Learned estimates of DFT results for materials that may not exist (not first-principles results).

We ran ML-r2SCAN on Pb3Se8Ta2 (space group No. 55) and found that its F_vib(600 K) is -220 meV/atom. We ran ML-r2SCAN on AsBa2NO3 (space group No. 62) and found that its F_vib(600 K) is -98 meV/atom. When Al9Ni2 (space group No. 14) is calculated with ML-r2SCAN, the F_vib(600 K) is -95 meV/atom. When MnSe4Te (space group No. 12) is calculated with ML-r2SCAN+rVV10, the F_vib(600 K) is -192 meV/atom. We ran ML-r2SCAN+U+rVV10 on Na18Fe3Br2Cl18F4 (space group P-1) and found that its F_vib(600 K) is -161 meV/atom. When Ca2MnO8Ta2 (space group No. 15) is calculated with ML-r2SCAN+U, the F_vib(600 K) is -55 meV/atom. We ran ML-r2SCAN on Cu9LaMg2 (space group No. 166) and found that its F_vib(600 K) is -162 meV/atom. We ran ML-r2SCAN+rVV10 on Ca5Cd3O8 (space group R-3m) and found that its F_vib(600 K) is -81 meV/atom. When Al3Dy4O3RhS9 (space group No. 62) is calculated with ML-r2SCAN, the F_vib(600 K) is -93 meV/atom. When Ga2S5Sr2 (space group No. 61) is calculated with ML-r2SCAN, the F_vib(600 K) is -141 meV/atom. When K2O6PuTl3 (space group No. 12) is calculated with ML-r2SCAN, the F_vib(600 K) is -155 meV/atom. We ran ML-r2SCAN+U on As2O6V (space group No. 162) and found that its F_vib(600 K) is -2 meV/atom. We ran ML-r2SCAN+U on GdO8W2Zn (space group No. 2) and found that its F_vib(600 K) is -58 meV/atom. We ran ML-r2SCAN+U on Ca5O24V6Zn4 (space group No. 98) and found that its F_vib(600 K) is -44 meV/atom. When BiNiO6Rh (space group No. 163) is calculated with ML-r2SCAN+U, the F_vib(600 K) is -49 meV/atom. We ran ML-r2SCAN on BaGeO6Te (space group No. 149) and found that its F_vib(600 K) is -41 meV/atom. We ran ML-r2SCAN on Ag13Cu2F24 (space group No. 148) and found that its F_vib(600 K) is -157 meV/atom. When C6Ca3Mg3Se2 (space group No. 187) is calculated with ML-r2SCAN, the F_vib(600 K) is -55 meV/atom. When LaRbTe3Zn (space group No. 63) is calculated with ML-r2SCAN+rVV10, the F_vib(600 K) is -250 meV/atom. When Ag3Cd2S6Tm (space group No. 156) is calculated with ML-r2SCAN, the F_vib(600 K) is -193 meV/atom. We ran ML-r2SCAN+U+rVV10 on Bi2Cl12MnRb4 (space group No. 166) and found that its F_vib(600 K) is -239 meV/atom. When MgN2Zr (space group No. 85) is calculated with ML-r2SCAN, the F_vib(600 K) is -27 meV/atom. We ran ML-r2SCAN+U on CrO6SbTh (space group No. 102) and found that its F_vib(600 K) is -40 meV/atom. We ran ML-r2SCAN on CaS2Zn (space group No. 31) and found that its F_vib(600 K) is -136 meV/atom.